# A fitted model's guesses

ML-r2SCAN predicts that Y3TeVS7 (P63, #173) (at 300 K) has an isotopically pure lattice thermal conductivity of 1.16 W m⁻¹ K⁻¹. ML-r2SCAN gives NiMg5O6 (C2/m, #12) a lattice contribution to the thermal conductivity at 300 K (directional average, single isotope per element, r2SCAN + BTE) of 28.2 W m⁻¹ K⁻¹. ML-r2SCAN predicts that Ca5Be3Si4Bi2O19 (P42/nmc, #137) (temperature: 300) has a lattice contribution to the thermal conductivity at 300 K (directional average, single isotope per element, r2SCAN + BTE) of 2.53 W m⁻¹ K⁻¹. ML-r2SCAN predicts that Cs2Sn2Si2O7 (P-3m1) (at 300 K) has an isotopically pure lattice thermal conductivity of 2.82 W m⁻¹ K⁻¹.